According to ML-HSE06, the monoclinic BeNa2GeO4 (001) surface in P2_1/c (from the bulk band edges) has a VBM depth below vacuum of 6.9 eV.
According to ML-r2SCAN+rVV10, the (001) surface of Ac2LiF12 in P-1 (from the bulk band edges) has a VBM depth below vacuum of 9.4 eV.